Estimates from a network trained on simulations for real and hypothetical materials (not first-principles results):

FrCuScF6 (#62), (101) slab, from the bulk band edges; ML-r²SCAN; ionization potential: 5.88 eV
Sr2Ba2As2O (#139), (001) slab, from the bulk band edges; ML-HSE; ionization potential: 3.25 eV
Sr3Ga2O6 (I4/mmm), (001) surface, from the bulk band edges; ML-HSE; ionization potential: 5.03 eV
BaLa2NbN4F (#140), (312) slab, from the bulk band edges; ML-r²SCAN; ionization potential: 3.08 eV